# Values estimated by a neural network for real and hypothetical materials (not calculations)

According to ML-DFT-r2SCAN, V3CoAs2 (vanadium cobalt arsenide) in I4/m, #87 has an ε″ (interband, 3 eV) of 16. At the ML-DFT-r2SCAN level, Sc3Co9Cu2Ni3 intermetallic in Cmmm, #65 shows an ε″ (interband, 3 eV) of 15. According to ML-r2SCAN+rVV10, Ga2Sb in Fmmm has an ε″ (interband, 3 eV) of 10. At the ML-DFT-r2SCAN level, ZnAg3Pd7Pt10 intermetallic in C2/m, #12 shows an ε″ (interband, 3 eV) of 11. At the ML-DFT-r2SCAN level, Ba4Zr4Cu2Si8Au9 in P-4m2 shows an ε″ (interband, 3 eV) of 13. At the ML-DFT-r2SCAN level, Zn9CrMo2 intermetallic in R-3m, #166 shows an ε″ (interband, 3 eV) of 22. At the ML-DFT-r2SCAN level, ScGa2Ru6Pt3 intermetallic in P-3m1, #164 shows an ε″ (interband, 3 eV) of 19. At the ML-DFT-r2SCAN level, Pu20SSe7 in Fm-3m, #225 shows an ε″ (interband, 3 eV) of 11. At the ML-DFT-r2SCAN level, In6Mn9Ti2V3Zr20 in P3m1, #156 shows an ε″ (interband, 3 eV) of 16. According to ML-DFT-r2SCAN, MgCoRhSn intermetallic in F-43m, #216 has an ε″ (interband, 3 eV) of 9. At the ML-r2SCAN+rVV10 level, ZrY2Bi2 intermetallic in I4/mmm, #139 shows an ε″ (interband, 3 eV) of 13. According to ML-DFT-r2SCAN, Sc3AlIn5 intermetallic in P-62m, #189 has an ε″ (interband, 3 eV) of 18. According to ML-DFT-r2SCAN, Pt5ZnY6 intermetallic in P6_3/mmc, #194 has an ε″ (interband, 3 eV) of 7.0. At the ML-DFT-r2SCAN level, ZnAl2B6 (zinc aluminum boride) in P6/mmm, #191 shows an ε″ (interband, 3 eV) of 9. At the ML-DFT-r2SCAN level, Ca3Bi3Si2 (calcium bismuth silicide) in Cmcm, #63 shows an ε″ (interband, 3 eV) of 15. According to ML-DFT-r2SCAN, Ba7Ge3As2 in Cmmm has an ε″ (interband, 3 eV) of 11. According to ML-DFT-r2SCAN, Zn2Ni3Ge2 (zinc nickel germanide) in Pmma, #51 has an ε″ (interband, 3 eV) of 10. At the ML-DFT-r2SCAN level, NbAl2 intermetallic in P6/mmm, #191 shows an ε″ (interband, 3 eV) of 14. According to ML-DFT-r2SCAN, LaMg2Ga4Al intermetallic in P-1, #2 has an ε″ (interband, 3 eV) of 18. At the ML-DFT-r2SCAN level, LaAg14Ir3Pd3 intermetallic in C2/m, #12 shows an ε″ (interband, 3 eV) of 11. At the ML-DFT-r2SCAN level, BaAgGe2 (barium silver germanide) in P2_1/m, #11 shows an ε″ (interband, 3 eV) of 14. According to ML-DFT-r2SCAN, MgCu10La2 intermetallic in Fmmm, #69 has an ε″ (interband, 3 eV) of 10. At the ML-DFT-r2SCAN level, Ir2MnSn intermetallic in I4/mmm, #139 shows an ε″ (interband, 3 eV) of 18. According to ML-DFT-r2SCAN, Mn5In intermetallic in P4/mmm, #123 has an ε″ (interband, 3 eV) of 12.